Estimates from a network trained on simulations for known or invented materials.

ML-r2SCAN+U run on orthorhombic Ni3(AsO4)2 (remark: without LO-TO splitting) finished: highest phonon wavenumber at q = 0 (without LO–TO splitting) = 857 1/cm
ML-r2SCAN+rVV10 run on ZrPd3Ru4F32 (P63/mmc) (remark: without LO-TO splitting) finished: highest phonon wavenumber at q = 0 (without LO–TO splitting) = 755 1/cm
ML-DFT-r2SCAN run on Cs3KSnO4 (P-1) (remark: without LO-TO splitting) finished: highest phonon wavenumber at q = 0 (without LO–TO splitting) = 618 1/cm
ML-DFT-r2SCAN run on YCo4SiRh3S3 (Cmmm) (remark: without LO-TO splitting) finished: highest phonon wavenumber at q = 0 (without LO–TO splitting) = 485 1/cm